Estimates, from a fitted model

Columns: ML-estimated optical dielectric constant; ML-estimated bulk modulus K [GPa]; ML-estimated polycrystalline Young's modulus [GPa]; ML-estimated formation enthalpy [eV/atom]
K0.7Cu0.3BiS2: 8.3 35.9 44.4 -0.68
CuO4Tm2: 5.6 147 182 -3.06
FNdSe: 6.0 94 122 -3.16
GdLiS2: 5.5 50 73 -2.07
Sn0.4Pb0.6Cl2: 4.94 31.0 26.6 -1.18
LaMnAsS: 9.2 57 72 -1.53
P4mm PbZr0.9Ti0.1S3: 8.6 39.6 52 -1.26
I41/amd Sc0.48Ho0.52VO4: 4.20 145 141 -3.14